1. Sr4InGa3Ru4 (P4/nmm): ML-DFT (r2SCAN) predicted band gap Eg 0.00 eV
2. Tl2CuHgCl6 (C2/m): ML-r2SCAN+rVV10 average electron effective mass 9.7 m0
3. AgCoMo4Si4 (112) (P4/nmm): ML-DFT (r2SCAN) E_vac − EF 4.60 eV
4. Zr (P63/mmc), dilute Sn solute: ML-DFT (r2SCAN) heat of solution with respect to the pure elemental solute -1.29 eV